Formula	Symmetry	Functional	Energy of formation [eV/atom]
AgAlCu₂O₃Se	I-42m	ML-DFT (r2SCAN)	-1.2
F₂₇FeNaPd₃Sn₉	C2/c	ML-r2SCAN+U	-2.3
Na₂Al₂SnSe₆ (sodium aluminum tin selenide)	C2/m	ML-r2SCAN+rVV10	-1.0
TlAgNpTe3	Cmcm	ML-r2SCAN+rVV10	-0.7
V₄CrRu intermetallic	Cmmm	ML-DFT (r2SCAN)	-0.2
SrAl2O4	Pmma	ML-DFT (r2SCAN)	-3.3
Al₄Bi₄Na₂NiTe₁₁	P1	ML-hybrid DFT (HSE06)	-0.5
SrMgCdP2	C222	ML-DFT (r2SCAN)	-0.9
Sr₃Mg₄ intermetallic	I4/mmm	ML-DFT (r2SCAN)	0.0
Mg₇Al₇Zn₆Rh₂ intermetallic	P-4m2	ML-DFT (r2SCAN)	-0.2
La2Rh3Si	R-3m	ML-DFT (r2SCAN)	-0.9
K5SiBiAs2	Pnma	ML-DFT (r2SCAN)	-0.6